Machine-learned estimates follow: all values approximate what the named method would give, and none is a calculation or measurement. Some random noise has been added.

Based on estimated r2SCAN meta-GGA, the interface segregation energy (referenced to the dopant inside the semiconductor, negative if the best interface site attracts it) for carbon at an interstitial site at the buried interface of YGa6 (relaxed from COD 1523759)-covered SiGe (001) (remark: an idealized interface) is estimated at about -2.6 eV.
What does estimated HSE06 hybrid DFT give for the binding energy of the added interstitial of interstitial hafnium bound to the dopant-decorated vacancy C2V in Ge (remark: all defects neutral)? 6.3 eV.
Evaluating the relaxed separation work (lower of the values for leaving the impurity on the film or on the substrate) for a layer of Cu (001) on a substrate of C-terminated WC (0001) with 7.8 atoms/nm² of carbon sandwiched between them (remark: this method has passed no lab check, and failed one on pairs that react) with estimated r2SCAN+rVV10 gives 2.18 J m-2.
Checked the estimated r2SCAN+rVV10 impurity-modified work of separation for an interface holding 13.7 atoms/nm² of chlorine between Zn (0001) and C-terminated WC (0001) (remark: this method has passed no lab check, and failed one on pairs that react) and got 0.5 J m-2.
The estimated r2SCAN meta-GGA data give the dopant segregation energy for nitrogen substituting for Si at the interface between WN (WC type) and Si (110) (remark: an idealized interface) as -3.1 eV.
Applied to nitrogen at a site normally held by Si at an interface site in the Hf3Ge2/Si (001) stack (remark: an idealized interface), estimated r2SCAN meta-GGA gives the bulk-to-interface segregation energy as -2.21 eV.
With the estimated HSE06 hybrid DFT functional, the binding energy (energy released when two neutral defects form a neutral pair) for the nearest-neighbour pair of an adsorbed hafnium atom and a single manganese adatom in monolayer MoSe2 works out to about 2.1 eV.
The estimated r2SCAN meta-GGA result for the interface segregation energy (lowest-energy interface site minus semiconductor bulk site) of nitrogen at a site normally held by Si sitting between the ZrRh3 film and the Si (001) surface (remark: an idealized interface) is about -3.0 eV.
Turning to a substitutional lithium dopant adjacent to a substitutional gold dopant (LiSi–AuSi) in diamond cubic Si (No. 227), the estimated HSE06 hybrid DFT pair binding energy for neutral defects (positive means attraction) amounts to about 1.2 eV.
Our estimated HSE06 hybrid DFT estimate of the binding energy of the complex (neutral defects, isolated defects minus complex) for Nb on Ge's site next to interstitial Al in zinc-blende SiGe (F-43m, an ordered alloy) is 3.5 eV.
Applied to the defect in diamond cubic Si (Fd-3m) made by adding cobalt at an interstitial site to the dopant-decorated vacancy As2V, estimated HSE06 hybrid DFT gives the neutral-interstitial binding energy as about 3.06 eV.
